Values estimated by a neural network for materials that may not exist.

When Mg2Rh6C in Fm-3m is calculated with ML-DFT-r2SCAN, the ε″ (interband, 1.25 eV) is 34.9.

We ran ML-DFT-r2SCAN on SiAgSe6 in R-3 and found that its ε″ (interband, 1.25 eV) is 6.8.

We ran ML-r2SCAN+rVV10 on RhScO in P4/mmm and found that its ε″ (interband, 1.25 eV) is 13.2.

We ran ML-DFT-r2SCAN on Ba3Sr2Ni2 in C2/m and found that its ε″ (interband, 1.25 eV) is 20.5.

We ran ML-DFT-r2SCAN on ScTi3Mn8 in C2/m and found that its ε″ (interband, 1.25 eV) is 35.5.

We ran ML-DFT-r2SCAN on Hf7Sc9N15 in I4/mmm and found that its ε″ (interband, 1.25 eV) is 2.73.

When Nb2Mg2Sc15 in R-3m is calculated with ML-DFT-r2SCAN, the ε″ (interband, 1.25 eV) is 32.3.

We ran ML-DFT-r2SCAN on BaLa2Hf4Zn2Pd4 in P1 and found that its ε″ (interband, 1.25 eV) is 29.1.

When Sr6Mg7Ni48As2Rh6 in P1 is calculated with ML-DFT-r2SCAN, the ε″ (interband, 1.25 eV) is 35.3.

When BaMgIn in I4/mmm is calculated with ML-DFT-r2SCAN, the ε″ (interband, 1.25 eV) is 20.9.

When SrMgIr2Ga2 in P-3m1 is calculated with ML-DFT-r2SCAN, the ε″ (interband, 1.25 eV) is 24.0.

When Al6ZnNi2Au in I-4m2 is calculated with ML-DFT-r2SCAN, the ε″ (interband, 1.25 eV) is 15.2.

We ran ML-DFT-r2SCAN on BaSr2In6 in P6/mmm and found that its ε″ (interband, 1.25 eV) is 23.0.

When ZrPd9Al2 in P4/mmm is calculated with ML-DFT-r2SCAN, the ε″ (interband, 1.25 eV) is 23.3.

We ran ML-DFT-r2SCAN on BaNdCuNiAg2 in P-3m1 and found that its ε″ (interband, 1.25 eV) is 22.1.

We ran ML-DFT-r2SCAN on Rh2PdGa4 in C2/m and found that its ε″ (interband, 1.25 eV) is 21.5.

We ran ML-DFT-r2SCAN on ScMgCu4GaAl in P4/mmm and found that its ε″ (interband, 1.25 eV) is 27.8.

When V6OsN in Pm-3 is calculated with ML-DFT-r2SCAN, the ε″ (interband, 1.25 eV) is 50.7.

When CrMnRhGe in F-43m is calculated with ML-DFT-r2SCAN, the ε″ (interband, 1.25 eV) is 15.7.

We ran ML-DFT-r2SCAN on Ba2RhPtFe6 in R-3m and found that its ε″ (interband, 1.25 eV) is 26.8.

When MgZr2Ti5Fe2Pd in Immm is calculated with ML-DFT-r2SCAN, the ε″ (interband, 1.25 eV) is 34.4.

We ran ML-DFT-r2SCAN on Sr3La2In5Te5 in Pnn2 and found that its ε″ (interband, 1.25 eV) is 12.2.

When CoRuAl2 in Fm-3m is calculated with ML-DFT-r2SCAN, the ε″ (interband, 1.25 eV) is 20.7.

We ran ML-DFT-r2SCAN on K4InFe12Ge3Bi2 in P21/c and found that its ε″ (interband, 1.25 eV) is 16.4.